Estimated by a model fitted to DFT

[ML-predicted r2SCAN+rVV10] ScSb(100) (Fm-3m) on top of PbTe(100) (Fm-3m) (remark: this method failed a lab check: work of separation): work of separation W_sep = 0.46 J/m²
[ML-predicted r2SCAN+rVV10] LaPd3(100) (Pm-3m) on top of Ni3B(010) (Pnma): work of separation W_sep = 3.44 J/m²
[ML-predicted r2SCAN+rVV10] YCu5(10-10) (P6/mmm) on top of BiVO4(010) (Pbcn) (remark: this method failed a lab check: work of separation): work of separation W_sep = 1.93 J/m²
[ML-predicted r2SCAN+rVV10] Fddd TiSi2(010) on Pmn21 Te2SO7(010) (remark: this method failed a lab check: work of separation): work of separation W_sep = 0.82 J/m²
[ML-predicted r2SCAN+rVV10] WTe2(001) (Pmn2_1) on top of Ag2F(01-11) (P-3m1): work of separation W_sep = 0.71 J/m²
[ML-predicted r2SCAN+rVV10] Fm-3m KCl(100) on Fm-3m CsH(100): work of separation W_sep = 0.33 J/m²
[ML-predicted r2SCAN+rVV10] Pm-3m TmAu(110) on Fm-3m TiN(100): work of separation W_sep = 1.78 J/m²
[ML-predicted r2SCAN+rVV10] HfGe2(010) (Cmcm) on top of ScNiSb(100) (F-43m) (remark: this method failed a lab check: work of separation): work of separation W_sep = 2.44 J/m²
[ML-predicted r2SCAN+rVV10] HfSiO4(100) (I4_1/amd) on top of CsF(110) (Fm-3m): work of separation W_sep = 0.78 J/m²
[ML-predicted r2SCAN+rVV10] TaS3(10-2) (P2_1/m) on top of Hf2Si(001) (I4/mcm): work of separation W_sep = 2.96 J/m²
[ML-predicted r2SCAN+rVV10] CaCrO4(100) (I4_1/amd) on top of RbHoSe2(0001) (R-3m): work of separation W_sep = 0.33 J/m²
[ML-predicted r2SCAN+rVV10] Ibam Ti6Ge5(011) on P4mm BaTiO3(210) (remark: this method failed a lab check: work of separation): work of separation W_sep = 2.6 J/m²